## ZrScMnB<sub>3</sub>Ru<sub>3</sub> in Pmm2, no. 25
ML-r2SCAN results
magnetic polarization J: 0.018 T

## CoSn<sub>3</sub> in P2<sub>1</sub>/c, no. 14
ML-r2SCAN+rVV10 results
magnetic polarization J: 0.012 T

## Nb<sub>2</sub>NiGe in P2<sub>1</sub>/m, no. 11
ML-r2SCAN results
magnetic polarization J: 0.034 T

## MgMn(PO<sub>4</sub>)(OH) in P-1, no. 2
ML-r2SCAN results
magnetic polarization J: 0.001 T